# Predictions of a model fitted to DFT for known or invented materials (not first-principles results)

Calculations on a pair of Al_Y and Y_Al antisite defects in BiY2Al(BO3)4 (C2, #5) (charge: 0) with ML-DFT-r2SCAN yield an E_f (close antisite pair) of 2.3 eV.
Calculations on a pair of S_Bi and Bi_S antisite defects in Bi2SO5 (P-1, #2) (charge: 0) with ML-DFT-r2SCAN yield an E_f (close antisite pair) of 3.0 eV.
With ML-DFT-r2SCAN, we obtain for a pair of S_Hg and Hg_S antisite defects in Hg3W4S8 (Cm, #8) (charge: 0) an E_f (close antisite pair) of 2.3 eV.
Calculations on a pair of Cu_Zn and Zn_Cu antisite defects in TiCu2Zn4 (Cmmm, #65) (charge: 0) with ML-DFT-r2SCAN yield an E_f (close antisite pair) of 0.0 eV.
With ML-DFT-r2SCAN, we obtain for a pair of Mg_Cd and Cd_Mg antisite defects in MgCdAs4 (F222, #22) (charge: 0) an E_f (close antisite pair) of 0.1 eV.
With ML-DFT-r2SCAN, we obtain for a pair of Ge_Si and Si_Ge antisite defects in V4GeSi2 (P-62m, #189) (charge: 0) an E_f (close antisite pair) of 0.1 eV.
With ML-DFT-r2SCAN, we obtain for a pair of Ag_Ga and Ga_Ag antisite defects in silver gallium selenide (AgGaSe2) (I-42d, #122) (charge: 0) an E_f (close antisite pair) of 1.5 eV.
With ML-DFT-r2SCAN, we obtain for Ta and Cu on each other's sites in Cu15Ta (P-6m2) (charge: 0) an E_f (close antisite pair) of 1.1 eV.
Calculations on S and Cu on each other's sites in SrLaCuS3 (P4mm) (charge: 0) with ML-r²SCAN+rVV10 yield an E_f (close antisite pair) of 3.4 eV.
Calculations on a pair of Rh_Zr and Zr_Rh antisite defects in Zr7VAs8Rh7 (P-1, #2) (charge: 0) with ML-DFT-r2SCAN yield an E_f (close antisite pair) of 2.4 eV.
With ML-DFT-r2SCAN, we obtain for C and Zr on each other's sites in C3ZrO8 (P-1) (charge: 0) an E_f (close antisite pair) of 4.1 eV.
With ML-DFT-r2SCAN, we obtain for a pair of Fe_Pd and Pd_Fe antisite defects in Fe3Pd8 (C2/m, #12) (charge: 0) an E_f (close antisite pair) of 0.2 eV.